These calculated values have been blurred a little, so none is exact

Within approximate DFT-HSE06, Cd on Ga's site next to Cd on Ga's site in wurtzite GaN (P63mc) is found to have a binding energy (positive if they attract) (Cd_Ga(-1) + Cd_Ga(-1) → Cd_Ga–Cd_Ga(-2)) of -0.74 eV.

The Ta–In complex (Ta<sub>Hf</sub>–In<sub>Hf</sub>) in monoclinic HfO<sub>2</sub> (P2<sub>1</sub>/c) was studied in approximate DFT-HSE06, where its binding energy (positive if they attract) (In_Hf(-1) + Ta_Hf(-1) → In_Hf–Ta_Hf(-2)) equals -0.06 eV.